These calculated values have been blurred a little, so none is exact.

For reference, the approximate r²SCAN+rVV10 with HSE06 band edges electron injection barrier for a film of P4/mmm FeNi (100) on Fd-3m CoCr2O4 (110) (remark: this method failed a lab check: a barrier's change between two metals on one substrate) is about 2.1 eV.
Using approximate r²SCAN, we find that the upper limit of the migration energy for three-dimensional diffusion for O-vacancy-assisted migration of O-site Cl in zirconium(IV) oxide (ZrO2) (P2_1/c, No. 14, monoclinic, singly positive) (remark: At the highest saddle the closed shell isn't the lowest electronic state) is about 2.4 eV.
Note on As for Ge in plane 3 (site 5, with 2 Ge and 2 Si as neighbours) at a contact of amorphous Ti0.50(Si,Ge)0.50 on Si0.5Ge0.5, wide sample 7: segregation energy with respect to a bulk site with approximate r²SCAN (VASP, relaxed) is -1.0 eV.
The approximate r²SCAN result for the upper limit of the migration energy for three-dimensional diffusion of N migration by the interstitial mechanism in HfO2 (P21/c, monoclinic, charge -3) (remark: The r2SCAN search in 96 sites also met a path whose top is at only about 1.3 eV) is about 3.01 eV.
